## SnZnAsP [I2₁2₁2₁, #24], O substituting for P, defect formation energy minimized over growth conditions
ML-r²SCAN+rVV10 with HSE06 band edges results
remark: further charges may be stable
midgap formation energy: 1.96 eV

## Al₀.₅₂Hf₀.₃₂Mg₀.₁₆Ox glass
ML-r²SCAN results
remark: a learned potential made the glass
ε(0): 12.4

## bilayer MnSb₂Se₄
ML-r²SCAN+rVV10 results
remark: this method failed a lab check
work of separation W_sep: 0.307 J m⁻²

## Al₄P₄Se₃S₉O₄ [P1, #1]
ML-r²SCAN results
rigidity modulus: 16.0 GPa

## Mn15Ir4In [P4/mmm]
ML-r²SCAN results
predicted band gap: 0.00 eV

## LaNi2Zn [R-3m], neutral Ni vacancy, Ni-rich
ML-r²SCAN results
formation energy: 0.87 eV

## (SeO2)(TeO2Cl2) [Cmm2], (011) surface
ML-r²SCAN+rVV10 results
γ_surf: 0.27 J m⁻²

## CoYO₃ [Pc, #7]
ML-r²SCAN results
remark: without LO-TO splitting
highest Γ-point phonon frequency: 657 cm^-1

## BeAgSb4H8N2F17 [Cc]
ML-HSE results
predicted band gap: 5.08 eV

## Ni(NH3)2C2O4 [C2/m]
ML-r²SCAN results
r2SCAN-calculated ε_inf: 2.61

## InAu₃Ag₂ [Cmmm, #65]
ML-r²SCAN results
formation energy: -0.11 eV/atom

## CrGaIn₂Te₆ [C2/c, #15]
ML-r²SCAN+rVV10 results
predicted band gap: 0.19 eV